Estimated by a model fitted to DFT

[ML-predicted hybrid DFT (HSE06)] β-Ga₂O₃, defect pair of a niobium-on-gallium substitution and a calcium-on-gallium substitution (Nb_Ga–Ca_Ga): association energy (positive = bound) for (Ca_Ga-Nb_Ga)²⁺ formed from Ca_Ga⁰ + Nb_Ga²⁺ = 0.5 eV
[estimated hybrid DFT (HSE06)] rutile GeO₂, defect pair of a carbon-on-oxygen substitution and an arsenic-on-germanium substitution (C_O–As_Ge) (remark: shallow levels aren't counted): transition level ε(1+/0) measured from the VBM = 1.76 eV